| Crystal | Space group | Case | Theory | ω at 50% κph accumulation [cm-1] |
|---|---|---|---|---|
| cubic Cr4InCuSe4S4 | F-43m | absolute temperature 300 K | ML-r2SCAN meta-GGA | 38.8 |